# Learned estimates of DFT results for possibly hypothetical materials (not first-principles results)

[ML-r²SCAN+rVV10] SrBiNaSe3 (Cmcm): elastic constant (C12) = 21 GPa
[ML-r²SCAN+D4] rhombohedral GeSb3Sc (No. 148): volume = 27 Å³/atom
[ML-r²SCAN+rVV10] orthorhombic CdCu2GeTe4 (No. 53): formation energy with spin-orbit coupling = -0.2 eV/atom
[ML-r2SCAN] orthorhombic tin indium oxide Sn5InO4 (No. 23): density = 6.3 g/cm³
[ML-HSE06] tetragonal radium protactinium fluoride Ra2PaF8 (No. 139): estimated least direct gap = 3.1 eV
[ML-r2SCAN] monoclinic lanthanum rhenium oxide La2Re4O11 (No. 15), at 300 K: median speed (heat carriers) = 2.5 km/s
[ML-r2SCAN] rhombohedral As3O24P3Sn4Sr (No. 148): hole mass (in the ab plane) = 18 m_e
[ML-r2SCAN] orthorhombic Sr2PdPtGa4 intermetallic (No. 38): elastic constant (C66) = 51 GPa
[ML-r²SCAN+U] monoclinic Ni2O7Se2 (No. 8): hole density of states mass = 8 m_e
[ML-r2SCAN] tetragonal Ag2Pt3Ga4Sn intermetallic (No. 115): interband ε2 (2 eV) = 19
[ML-r2SCAN] RbZn(HSeO3)2Br (P2/c): electron density of states mass = 1.9 m_e
[ML-r2SCAN] hexagonal Zr2V3Ru intermetallic (No. 194): interband ε2 (1.25 eV) = 48